Formula; Space group; Case; Functional; E_form [eV]
Nb5S4; I4/m; neutral S vacancy, S-rich; ML-r²SCAN; 3.66
Al₂TiCr₃O₈; P4/nmm; neutral vacant O site, O-rich; ML-r²SCAN; 5.57
Se₂Zn₁₁; I4̄3m; neutral vacant Se site, Se-rich; ML-r²SCAN; 2.19
ZrTi3O8; Cmmm; neutral O vacancy, O-rich; ML-r2SCAN+U; 5.05
Nb₃Cu₃N; Fd3̄m; neutral vacant N site, N-rich; ML-r²SCAN; 3.72
CsPrSiSe₄; P2₁; neutral vacant Se site, Se-rich; ML-r²SCAN; 2.50
LiSnAl; P4/nmm; neutral vacant Sn site, Sn-rich; ML-r²SCAN; 1.45
CsRbTiF₆; P312; neutral vacant Rb site, Rb-rich; ML-r²SCAN; 7.66
Ba2Pd3AuO6; P3m1; neutral Ba vacancy, Ba-rich; ML-r²SCAN; 7.16
PaS₃; P2₁/m; neutral vacant S site, S-rich; ML-r2SCAN+rVV10; 0.78
Mg2BeS3; Fdd2; neutral Be vacancy, Be-rich; ML-r²SCAN; 5.15
Bi₂OSe₂; P4/nmm; neutral vacant Se site, Se-rich; ML-r2SCAN+rVV10; 1.88
La3CuO6; P2/m; neutral O vacancy, O-rich; ML-r²SCAN; 1.78
AgScP₂S₆; P3̄1c; neutral vacant Ag site, Ag-rich; ML-r2SCAN+rVV10; 1.14
Fe₅Pd₆Ge; Cmmm; neutral vacant Fe site, Fe-rich; ML-r²SCAN; 0.91
TaIr₁₃Pd₂Ga₄; P4₂/m; neutral vacant Ga site, Ga-rich; ML-r²SCAN; 2.77
Lu3HgSn6; Cmmm; neutral Lu vacancy, Lu-rich; ML-r²SCAN; 2.06
ZrSiTe (zirconium silicon telluride); P4/nmm; neutral vacant Zr site, Zr-rich; ML-r²SCAN; 4.82
Na2SrO2; Immm; neutral O vacancy, O-rich; ML-r²SCAN; 5.71
CuLi₂; Imma; neutral vacant Cu site, Cu-rich; ML-LDA; 0.67
Y₄GeTe₇; P3̄m1; neutral vacant Te site, Te-rich; ML-r2SCAN+rVV10; 3.13
CoCrMoO4; Imma; neutral O vacancy, O-rich; ML-r2SCAN+rVV10; 5.15
Mn(OH)Cl; Pnma; neutral vacant O site, O-rich; ML-r2SCAN+U; 3.93
NbW₄Mo₅; P4/mmm; neutral vacant Nb site, Nb-rich; ML-r²SCAN; 3.52